ML-DFT-r2SCAN gives Re and B on each other's sites in Ho3ReB7 [Cmcm] (charge: 0) a formation energy of a close antisite pair of 3.15 eV. ML-DFT-r2SCAN gives the iridium–calcium anti-site defect pair in cubic CaIr3 [Pm-3m] (charge: 0) a formation energy of a close antisite pair of 1.89 eV. ML-DFT-r2SCAN predicts that the nickel–strontium anti-site defect pair in rhombohedral SrLa2Ni [R3m] (charge: 0) has a formation energy of a close antisite pair of 2.69 eV. ML-DFT-r2SCAN gives Cd and Sn on each other's sites in Cd2Sn [Fm-3m] (charge: 0) a formation energy of a close antisite pair of 0.60 eV. ML-DFT-r2SCAN gives the ruthenium–manganese anti-site defect pair in orthorhombic MnRuSi [Ima2] (charge: 0) a formation energy of a close antisite pair of 0.75 eV. ML-DFT-r2SCAN predicts that Cd and S on each other's sites in Mg4Cd13Te5S12 [P2/m] (charge: 0) has a formation energy of a close antisite pair of 3.50 eV. ML-DFT-r2SCAN predicts that the lanthanum–francium anti-site defect pair in rhombohedral FrLaO2 [R-3m] (charge: 0) has a formation energy of a close antisite pair of 2.13 eV. ML-DFT-r2SCAN predicts that the aluminum–silicon anti-site defect pair in orthorhombic Ba2AlSi3 [Pmmn] (charge: 0) has a formation energy of a close antisite pair of 0.40 eV. ML-DFT-r2SCAN predicts that the rhodium–silicon anti-site defect pair in monoclinic Rh6Si5 [P21/m] (charge: 0) has a formation energy of a close antisite pair of 2.38 eV. ML-r²SCAN+U gives the silicon–vanadium anti-site defect pair in orthorhombic V2SiO4 [Pnma] (charge: 0) a formation energy of a close antisite pair of 4.88 eV. ML-DFT-r2SCAN gives the vanadium–carbon anti-site defect pair in orthorhombic VCrC [Fdd2] (charge: 0) a formation energy of a close antisite pair of 5.11 eV. ML-DFT-r2SCAN gives Al and Pd on each other's sites in SrPd2GaAl [P4/nmm] (charge: 0) a formation energy of a close antisite pair of 0.82 eV. ML-DFT-r2SCAN predicts that the sodium–magnesium anti-site defect pair in monoclinic Na9Mg4TePd [Pm] (charge: 0) has a formation energy of a close antisite pair of -0.08 eV. ML-DFT-r2SCAN gives the zinc–hafnium anti-site defect pair in tetragonal Hf2Zn2GeSi [I4mm] (charge: 0) a formation energy of a close antisite pair of 2.18 eV. ML-DFT-r2SCAN gives the oxygen–lanthanum anti-site defect pair in orthorhombic lanthana (La2O3) [Pnma] (charge: 0) a formation energy of a close antisite pair of 8.40 eV. ML-DFT-r2SCAN predicts that Hg and S on each other's sites in Mg3HgS4 [P-3m1] (charge: 0) has a formation energy of a close antisite pair of 4.49 eV. ML-DFT-r2SCAN gives the germanium–titanium anti-site defect pair in orthorhombic TiCoGe [Pnma] (charge: 0) a formation energy of a close antisite pair of 2.82 eV. ML-DFT-r2SCAN gives the chromium–vanadium anti-site defect pair in orthorhombic V4Cr2Si5 [Ibam] (charge: 0) a formation energy of a close antisite pair of 0.24 eV. ML-r²SCAN+rVV10 predicts that the germanium–indium anti-site defect pair in monoclinic Cs2TlInGe2Se6 [P21/m] (charge: 0) has a formation energy of a close antisite pair of 0.87 eV. ML-DFT-r2SCAN gives In and Ge on each other's sites in Sr3HfIn4Ge3O17 [P-1] (charge: 0) a formation energy of a close antisite pair of 2.10 eV. ML-r²SCAN+rVV10 gives Ga and Al on each other's sites in MgAl4Ga2As10 [I-4m2] (charge: 0) a formation energy of a close antisite pair of -0.07 eV. ML-DFT-r2SCAN predicts that the antimony–phosphorus anti-site defect pair in orthorhombic La4Ga2SbP [Amm2] (charge: 0) has a formation energy of a close antisite pair of 0.00 eV. ML-DFT-r2SCAN gives the manganese–phosphorus anti-site defect pair in orthorhombic CaMn5P3 [Cmcm] (charge: 0) a formation energy of a close antisite pair of 2.94 eV. ML-DFT-r2SCAN predicts that Co and Ni on each other's sites in CoNiGe [Pnma] (charge: 0) has a formation energy of a close antisite pair of 0.07 eV.